compound, space group, system, functional, remark, result
YIr3B2, P6/mmm, "neutral boron vacancy (V_B), in the boron-rich limit", ML-DFT-r2SCAN, -, defect formation energy 0.38 eV
Eu6PtCu23Zn6, P3m1, -, ML-DFT-PBEsol, -, estimated bandgap 0.00 eV
Ti3Tc2Sn, Pbcm, -, ML-DFT-r2SCAN, -, ΔEf -0.47 eV/atom
BeCd7In8P8O8, P1, (1 1 1) surface, ML-DFT-r2SCAN, -, surface formation energy 0.57 J/m^2
Pr2TiTlSbPt6, Fm-3m, (1 0 0) surface, ML-DFT-r2SCAN, -, surface formation energy 0.90 J/m^2
Cs2AcAg3SeS7, P4/mnc, "interstitial sulfur (S_i) diffusion, path: the easiest", ML-r2SCAN+rVV10 on a learned potential's paths, -, migration energy 0.66 eV
NiIn2O5, C2/m, (20-1) surface, ML-DFT-r2SCAN, -, surface formation energy 0.78 J/m^2
YTaF8, P21/c, (2 1 -1) surface, ML-r2SCAN+rVV10, -, surface formation energy 0.49 J/m^2
Ca3V2O8, R-3m, -, ML-DFT-r2SCAN, -, B0 105 GPa
BeSnAsP, I212121, sulfur substitutional on phosphorus (S_P), ML-DFT-HSE06, further charges may be stable, acceptor ionization energy (0/-) 1.12 eV
CaGdGaHfO6, Pc, -, ML-DFT-r2SCAN, -, total (electronic + ionic) dielectric constant 23.1
LaZn4Ga2, Cmmm, (1 3 1) surface, ML-DFT-r2SCAN, -, surface formation energy 1.00 J/m^2
Ba2Rh(CO3)2F3, Pbcn, O vacancy, ML-r2SCAN with HSE06 band edges, further charges may be stable, acceptor ionization energy (0/-) 3.59 eV
Be4Si4TeSe4, Cmcm, -, ML-r2SCAN+rVV10, -, ΔEf -0.45 eV/atom
"amorphous Te-Sb-As (35 at.% Sb and 5 at.% As, balance Te)", -, -, ML-r2SCAN+rVV10, a learned potential made the glass, energy of formation 0.02 eV/atom
P42/nmc HfO2(001) on Fm-3m K2Pd(110), -, -, ML-r2SCAN+rVV10 with HSE06 band edges, -, ΔEv (HfO2 relative to K2Pd) -3.50 eV
W, -, dilute Ru impurity, ML-DFT-r2SCAN, -, heat of solution ΔH_sol from the pure element 0.86 eV
CuNi2F6, P-31m, -, ML-r2SCAN+U, -, hole effective mass 5.2 m_e
junction between Si0.75Ge0.25 and Si0.4375Ge0.5Sn0.0625 on Si0.25Ge0.75(001), -, -, ML-HSE06+SOC, this method failed a lab check, ΔEc (Si0.4375Ge0.5Sn0.0625 relative to Si0.75Ge0.25) 0.39 eV
"amorphous Se-As-Si-Sb (28 at.% As, 9 at.% Si and 2 at.% Sb, balance Se)", -, -, an ML model of a learned potential, -, mass density 3.94 g/cm³
Mg3VS4, P63/mmc, vanadium vacancy (Vac_V), ML-DFT-HSE06, further charges may be stable, charge-state transition level (+/0) referenced to the VBM 0.26 eV
Nd2YO3, P-3m1, -, "ML-r2SCAN+rVV10, quasi-harmonic to first order", -, direction-averaged linear expansion coefficient αL(300 K) computed with the r2SCAN functional 9.5 ppm/K
GeNb, Fm-3m, (1 0 0) surface, ML-DFT-r2SCAN, -, work function 4.33 eV
Ca6Al16TeO33, P21/c, -, ML-DFT-r2SCAN, -, hole effective mass 10.9 m_e